Estimates for ideal, clean interfaces

According to ML-predicted r²SCAN+rVV10, cubic Nb<sub>3</sub>Ge(111)/rhombohedral Bi<sub>3</sub>Se<sub>4</sub>(0001) has a work of separation W<sub>sep</sub> of 2.93 J/m². At the ML-predicted r²SCAN+rVV10 level, cubic FeRh(111)/tetragonal ZrO<sub>2</sub>(101) (remark: this method failed a lab check: work of separation) shows a work of separation W<sub>sep</sub> of 1.78 J/m². According to ML-predicted r²SCAN+rVV10, monoclinic MoO<sub>2</sub>(100)/rhombohedral MgPSe<sub>3</sub>(0001) (remark: this method failed a lab check: work of separation) has a work of separation W<sub>sep</sub> of 0.41 J/m². At the ML-predicted r²SCAN+rVV10 level, monoclinic Nb<sub>6</sub>C<sub>5</sub>(110)/hexagonal TaSi<sub>2</sub>(0001) shows a work of separation W<sub>sep</sub> of 3.46 J/m². According to ML-predicted r²SCAN+rVV10, c-BN(110)/cubic Si(110) has a work of separation W<sub>sep</sub> of 1.34 J/m². According to ML-predicted r²SCAN+rVV10, tetragonal ZnCN<sub>2</sub>(110)/orthorhombic KCuO<sub>2</sub>(110) has a work of separation W<sub>sep</sub> of 0.52 J/m². According to ML-predicted r²SCAN+rVV10, Fm-3m HfN(100) on P4/mmm NbIr(110) has a work of separation W<sub>sep</sub> of 3.39 J/m². At the ML-predicted r²SCAN+rVV10 level, orthorhombic Hf<sub>3</sub>AlN(010)/cubic RbCaF<sub>3</sub>(110) (remark: this method failed a lab check: work of separation) shows a work of separation W<sub>sep</sub> of 1.1 J/m².